1. GeSb$_{2}$Te$_{4}$(0001) [R$\bar{3}$m] covered by MgF$_{2}$(110) [P4$_{2}$/mnm]: ML-r²SCAN+rVV10 (remark: this method failed a lab check) work of separation per unit area 0.2 J/m^2
2. Mg$_{2}$Ge(111) [Fm$\bar{3}$m] covered by La$_{3}$TaO$_{7}$(110) [Cmcm]: ML-r²SCAN+rVV10 (remark: this method failed a lab check) work of separation per unit area 1.2 J/m^2
3. Gd$_{3}$NbO$_{7}$(111) [Cmcm] covered by Sr$_{2}$NI(10$\bar{1}$1) [R$\bar{3}$m]: ML-r²SCAN+rVV10 (remark: this method failed a lab check) work of separation per unit area 1.0 J/m^2
4. Im-3m W(110) on Fd-3m Y2Ti2O7(110): ML-r²SCAN+rVV10 (remark: this method failed a lab check) work of separation per unit area 1.4 J/m^2